Every entry in this file is a machine-learned estimate of what the listed functional would return, not a calculated or measured result. Some random noise has been added.

If ML-HSE06 is used for Si with an interstitial Zn atom sitting right next to O on the Si sublattice (remark: all defects neutral), the resulting pair binding energy is 3.02 eV.
For Se on the Si sublattice at the buried interface of HfOs (relaxed from COD 1523505)-covered Si(110) (remark: an idealized interface), the interface segregation energy (lowest-energy interface site minus semiconductor bulk site) at the ML-r2SCAN level of theory is -2.19 eV.
Note that the ML-r2SCAN minimum segregation energy (interface minus semiconductor interior, at the most favourable site) for a single Cu interstitial where V meets Si(110) (remark: an idealized interface) is -1.3 eV.
For the segregation energy per atom (most stable interface position minus a position inside the semiconductor) of an interstitial Nb atom where Ga (α-gallium) meets Si(001) (remark: an idealized interface), ML-r2SCAN yields -1.90 eV.
Entry for the W interstitial where LaGe meets Si(110) (remark: an idealized interface): ML-r2SCAN interface segregation energy = -2.71 eV.
For the energy of segregation (dopant at the optimal interface site minus dopant in the semiconductor) of Ni4B3 on Si(001) with interstitial C at the interface (remark: an idealized interface), ML-r2SCAN yields -2.4 eV.
Our ML-HSE06 estimate of the trap binding energy (last interstitial only, all species neutral, positive if trapped) for a dopant-vacancy complex of composition SnV in Ge with Zn at an interstitial site attached is 3.8 eV.
According to ML-HSE06, the binding energy (drop in energy from two distant neutral defects to one neutral pair) for substitutional Cd and the Sc interstitial in adjacent positions in the C lattice equals 5.3 eV.
Here the defect-pair binding energy for interstitial Sc next to substitutional Si on the Al site in Al2O3 (C2/m) (remark: all defects neutral) is given by ML-HSE06 as 0.2 eV.
The table lists the ML-HSE06 pair dissociation energy (energy needed to split the neutral pair into isolated neutral defects) for a substitutional Hf atom adjacent to an interstitial Cr atom in diamond as 3.0 eV.
ML-HSE06 puts the pairwise binding energy for the nearest-neighbour configuration of a single N interstitial and Be on the Ga sublattice in GaN (P63mc) (remark: all defects neutral) at about 1.14 eV.
For a system consisting of SiGe, ordered as zinc blende (the real alloy is random) with substitutional Na on the Si site sitting right next to S substituting for Ge, the ML-HSE06 neutral-pair binding energy is 3.29 eV.
Based on ML-HSE06, the pair binding energy for a substitutional P atom as a nearest neighbour of N at a site normally held by Ge in Ge (Fd-3m) (remark: all defects neutral) is estimated at 1.0 eV.
This section concerns N on the Si sublattice located at the SiGe(110)/TaSi2 boundary (remark: an idealized interface), whose interfacial dopant segregation energy in ML-r2SCAN is -2.07 eV.
Based on ML-r2SCAN, the minimum segregation energy (interface minus semiconductor interior, at the most favourable site) for the TiPt3 (relaxed from COD 1539263)/Si(111) heterointerface hosting one Sb atom in place of a host Si atom (remark: an idealized interface) is estimated at -1.3 eV.
For the Mn_i defect at an interface site in the amorphous Hf0.7Al0.3O1.59N0.18/SiGe(001) stack (remark: an idealized interface; a learned potential made the glass), ML-r2SCAN gives the interface segregation energy (lowest-energy interface site minus semiconductor bulk site) as -0.3 eV.
The ML-r2SCAN+rVV10 prediction for the film-substrate work of separation (including relaxation, with the impurity remaining on the surface where it is more stable) of a layer of Zr(0001) on a substrate of TiSi(110) (FeB structure) with 5.4e14 Cl atoms per square centimetre sandwiched between them (remark: this method has passed no lab check, and failed one on pairs that react) is 1.25 J/m².
For the complex formed when an extra S atom between lattice sites joins the N4V cluster in Ge (remark: all defects neutral), the interstitial trapping energy at the ML-HSE06 level of theory is 1.7 eV.
